Output of a DFT surrogate for real and hypothetical materials (not first-principles results):

formula  theory  remark  valence-band offset (first layer minus the second layer) [eV]
GeSn (9.375% Sn)/AlGaAs (25% Al) heterostructure on GaAs(110)  ML-HSE06 + spin-orbit coupling  this method failed a lab check  1.0
CdS0.0625Se0.9375/In0.5625Al0.4375As0.5625Sb0.4375 on InAs(001)  ML-HSE06 + spin-orbit coupling  this method failed a lab check  -1.0
Si0.21875Ge0.78125/Si0.46875Ge0.53125 on Si(110)  ML-HSE06 + spin-orbit coupling  this method failed a lab check  0.3
SiGe (43.75% Ge)/GeSn (9.375% Sn) heterostructure on Si(001)  ML-HSE06 + spin-orbit coupling  this method failed a lab check  -0.8
MgSeTe (37.5% Te)/AlGaSb (37.5% Al) heterostructure on GaAs(001)  ML-HSE06 + spin-orbit coupling  this method failed a lab check  -1.8
AlGaAs (25% Al)/AlGaAs (12.5% Al) heterostructure on InP(110)  ML-HSE06 + spin-orbit coupling  this method failed a lab check  -0.1
GeSn (9.375% Sn)/SiGe (84.375% Ge) heterostructure on GaAs(110)  ML-HSE06 + spin-orbit coupling  this method failed a lab check  0.3
In₀.₅Al₀.₁₂₅Ga₀.₃₇₅As/AlSb heterostructure on InP(001)  ML-HSE06 + spin-orbit coupling  this method failed a lab check  -0.5
In0.5625Al0.0625Ga0.375As/In0.125Al0.0625Ga0.8125As on In0.55Ga0.45As(001)  ML-HSE06 + spin-orbit coupling  this method failed a lab check  -0.1
Al₀.₂₅Ga₀.₇₅As₀.₀₆₂₅Sb₀.₉₃₇₅/Al₀.₈₇₅Ga₀.₁₂₅As₀.₃₁₂₅Sb₀.₆₈₇₅ heterostructure on GaSb(001)  ML-HSE06 + spin-orbit coupling  this method failed a lab check  0.4
In₀.₆₈₇₅Al₀.₃₁₂₅As₀.₈₁₂₅P₀.₁₈₇₅/In₀.₄₃₇₅Ga₀.₅₆₂₅As₀.₇₅P₀.₂₅ heterostructure on InAs(001)  ML-HSE06 + spin-orbit coupling  this method failed a lab check  -0.2
AlGaSb (93.75% Al)/AlGaSb (6.25% Al) heterostructure on InP(001)  ML-HSE06 + spin-orbit coupling  this method failed a lab check  -0.4
GaP/InGaP (31.25% In) heterostructure on In₀.₁₈₇₅Al₀.₈₁₂₅P(110)  ML-HSE06 + spin-orbit coupling  this method failed a lab check  0.0
GaAsP (50% P)/AlP heterostructure on AlP(001)  ML-HSE06 + spin-orbit coupling  this method failed a lab check  1.0
Cd0.375Mg0.625S0.9375Te0.0625/AlAs on ZnSe(001)  ML-HSE06 + spin-orbit coupling  this method failed a lab check  -1.1
ZnSTe (37.5% Te)/AlGaAs (6.25% Al) heterostructure on GaAs(001)  ML-HSE06 + spin-orbit coupling  this method failed a lab check  -0.4
Zn₀.₁₂₅Mg₀.₈₇₅S₀.₃₁₂₅Se₀.₆₈₇₅/InAlAs (56.25% In) heterostructure on InP(001)  ML-HSE06 + spin-orbit coupling  this method failed a lab check  -1.6
In₀.₇₅Al₀.₂₅As₀.₃₇₅P₀.₆₂₅/In₀.₃₇₅Al₀.₅Ga₀.₁₂₅As heterostructure on InP(001)  ML-HSE06 + spin-orbit coupling  this method failed a lab check  -0.1
CdMgSe (75% Cd)/GaSb heterostructure on ZnTe(001)  ML-HSE06 + spin-orbit coupling  this method failed a lab check  -1.7
AlGaN (37.5% Al)/InGaAs (12.5% In) heterostructure on GaN(0001)  ML-HSE06 + spin-orbit coupling  this method failed a lab check  -1.2
Al0.25Ga0.75As/CdSe on In0.375Al0.625As(001)  ML-HSE06 + spin-orbit coupling  this method failed a lab check  0.7
ZnCdSe (31.25% Zn)/GaAsSb (62.5% Sb) heterostructure on InP(001)  ML-HSE06 + spin-orbit coupling  this method failed a lab check  -1.3
In₀.₁₈₇₅Al₀.₈₁₂₅As₀.₈₇₅Sb₀.₁₂₅/In₀.₃₁₂₅Al₀.₃₁₂₅Ga₀.₃₇₅As heterostructure on Si₀.₅Ge₀.₅(001)  ML-HSE06 + spin-orbit coupling  this method failed a lab check  -0.1
AlGaP (6.25% Al)/InAlP (62.5% In) heterostructure on AlP₀.₃₇₅Sb₀.₆₂₅(110)  ML-HSE06 + spin-orbit coupling  this method failed a lab check  0.4
Si₀.₅₆₂₅Ge₀.₃₁₂₅Sn₀.₁₂₅/SiSn (12.5% Sn) heterostructure on Ge(001)  ML-HSE06 + spin-orbit coupling  this method failed a lab check  0.1
In0.5625Al0.4375As/In0.5Ga0.5As0.9375P0.0625 on InP(110)  ML-HSE06 + spin-orbit coupling  this method failed a lab check  -0.2
Zn0.5625Cd0.4375Se/Al0.5625Ga0.4375As0.125Sb0.875 on InAs(001)  ML-HSE06 + spin-orbit coupling  this method failed a lab check  -1.1
InGaAs (25% In)/AlAsSb (37.5% Sb) heterostructure on In₀.₅₆₂₅Al₀.₄₃₇₅As(110)  ML-HSE06 + spin-orbit coupling  this method failed a lab check  0.2
In₀.₀₆₂₅Al₀.₉₃₇₅As₀.₆₈₇₅P₀.₃₁₂₅/InAlP (75% In) heterostructure on In₀.₅Ga₀.₅P(001)  ML-HSE06 + spin-orbit coupling  this method failed a lab check  -0.1
AlGaN (12.5% Al)/InGaN (18.75% In) heterostructure on GaN(0001)  ML-HSE06 + spin-orbit coupling  this method failed a lab check  -0.3
Si0.15625Ge0.84375/Si on Ge(110)  ML-HSE06 + spin-orbit coupling  this method failed a lab check  0.5
InGaN (18.75% In)/AlGaN (81.25% Al) heterostructure on Al₀.₁₈₇₅Ga₀.₈₁₂₅N(0001)  ML-HSE06 + spin-orbit coupling  this method failed a lab check  0.8